Estimates for ideal, clean interfaces

Compound, Method, Remark, Work of separation W_sep [J/m^2]
interface between Au(111) and N-terminated Ta₂N(0001), estimated r²SCAN+rVV10, "this method has passed no lab check, and failed one on pairs that react", 1.33